Surrogate-model predictions for possibly hypothetical materials (not first-principles results):

## LaIr5 on Si(110), with segregated In
ML-r²SCAN with HSE06 band edges results
remark: this method failed a lab check
Schottky barrier to the conduction band: 0.6 eV

## Ir on a 6H-SiC (000$\bar{1}$) substrate
ML-r²SCAN with HSE06 band edges results
remark: this method failed a lab check
Schottky barrier to the conduction band: 0.9 eV

## LaS on an In$_{2}$AsP (001) substrate
ML-r²SCAN with HSE06 band edges results
remark: this method failed a lab check
Schottky barrier to the conduction band: -0.1 eV

## Ag on an α-Ga$_{2}$O$_{3}$ (0001) substrate
ML-r²SCAN with HSE06 band edges results
remark: this method failed a lab check
Schottky barrier to the conduction band: 1.9 eV

## Ta$_{5}$Si$_{3}$ on an AlN (10$\bar{1}$0) substrate
ML-r²SCAN with HSE06 band edges results
remark: this method failed a lab check
Schottky barrier to the conduction band: 2.5 eV

## ZrRu$_{2}$ on a Ge (100) substrate
ML-r²SCAN with HSE06 band edges results
remark: this method failed a lab check
Schottky barrier to the conduction band: 0.4 eV

## Au2Pb on Si(111)
ML-r²SCAN with HSE06 band edges results
remark: this method failed a lab check
Schottky barrier to the conduction band: 0.7 eV

## Nb3Au2 on diamond(001)
ML-r²SCAN with HSE06 band edges results
remark: this method failed a lab check
Schottky barrier to the conduction band: 4.0 eV

## ZrCu$_{5}$ on a Si (100) substrate, with C segregation
ML-r²SCAN with HSE06 band edges results
remark: this method failed a lab check
Schottky barrier to the conduction band: 0.3 eV

## Ta$_{3}$Sb on an AlN (000$\bar{1}$) substrate
ML-r²SCAN with HSE06 band edges results
remark: this method failed a lab check
Schottky barrier to the conduction band: 2.2 eV

## NbCrN on an α-Ga$_{2}$O$_{3}$ (0001) substrate
ML-r²SCAN with HSE06 band edges results
remark: this method failed a lab check
Schottky barrier to the conduction band: 0.5 eV

## CoGa$_{3}$ on a Ge (111) substrate
ML-r²SCAN with HSE06 band edges results
remark: this method failed a lab check
Schottky barrier to the conduction band: 0.6 eV

## Sc$_{3}$FeC$_{4}$ on a GaSb (110) substrate
ML-r²SCAN with HSE06 band edges results
remark: this method failed a lab check
Schottky barrier to the conduction band: 0.3 eV

## TiPt$_{8}$ on an AlN (0001) substrate
ML-r²SCAN with HSE06 band edges results
remark: this method failed a lab check
Schottky barrier to the conduction band: 3.4 eV

## V$_{3}$Pd on a N-terminated diamond (111) substrate
ML-r²SCAN with HSE06 band edges results
remark: this method failed a lab check
Schottky barrier to the conduction band: 1.8 eV

## V$_{3}$Ir on a GaAs (100) substrate
ML-r²SCAN with HSE06 band edges results
remark: this method failed a lab check
Schottky barrier to the conduction band: 0.7 eV

## NbB$_{2}$ on a ZnSe (110) substrate
ML-r²SCAN with HSE06 band edges results
remark: this method failed a lab check
Schottky barrier to the conduction band: 0.8 eV

## Sc$_{3}$FeC$_{4}$ on a Si (111) substrate
ML-r²SCAN with HSE06 band edges results
remark: this method failed a lab check
Schottky barrier to the conduction band: 0.3 eV

## ZrMo$_{2}$ on a c-BN (110) substrate
ML-r²SCAN with HSE06 band edges results
remark: this method failed a lab check
Schottky barrier to the conduction band: 3.1 eV

## NbCo$_{2}$Ga on a SiGe (110) substrate
ML-r²SCAN with HSE06 band edges results
remark: this method failed a lab check
Schottky barrier to the conduction band: 0.6 eV

## YNi3 on ZnS(110)
ML-r²SCAN with HSE06 band edges results
remark: this method failed a lab check
Schottky barrier to the conduction band: 1.0 eV

## ZrOs on a 6H-SiC (0001) substrate
ML-r²SCAN with HSE06 band edges results
remark: this method failed a lab check
Schottky barrier to the conduction band: 1.1 eV

## ZrGe$_{2}$ on a β-Ga$_{2}$O$_{3}$ (100) substrate
ML-r²SCAN with HSE06 band edges results
remark: this method failed a lab check
Schottky barrier to the conduction band: 0.2 eV

## Pd$_{5}$B$_{2}$ on an InAlAs$_{2}$ (110) substrate
ML-r²SCAN with HSE06 band edges results
remark: this method failed a lab check
Schottky barrier to the conduction band: 0.6 eV

## MgLa on an AlN (10$\bar{1}$0) substrate
ML-r²SCAN with HSE06 band edges results
remark: this method failed a lab check
Schottky barrier to the conduction band: 2.5 eV

## ScIr$_{2}$ on a Si (110) substrate, with Zr segregation
ML-r²SCAN with HSE06 band edges results
remark: this method failed a lab check
Schottky barrier to the conduction band: 0.5 eV

## MnB on In2AsP(110)
ML-r²SCAN with HSE06 band edges results
remark: this method failed a lab check
Schottky barrier to the conduction band: -0.2 eV

## LaIr$_{5}$ on a Ga$_{2}$AsP (001) substrate
ML-r²SCAN with HSE06 band edges results
remark: this method failed a lab check
Schottky barrier to the conduction band: 1.0 eV

## TiCu2Al on GaAs(001)
ML-r²SCAN with HSE06 band edges results
remark: this method failed a lab check
Schottky barrier to the conduction band: 0.4 eV

## Zr3Cu4Si2 on O-terminated diamond(111)
ML-r²SCAN with HSE06 band edges results
remark: this method failed a lab check
Schottky barrier to the conduction band: 3.6 eV

## V$_{2}$AlC on a Ge (110) substrate
ML-r²SCAN with HSE06 band edges results
remark: this method failed a lab check
Schottky barrier to the conduction band: 0.4 eV

## ScAg$_{4}$ on a Si (111) substrate, with In segregation
ML-r²SCAN with HSE06 band edges results
remark: this method failed a lab check
Schottky barrier to the conduction band: 0.4 eV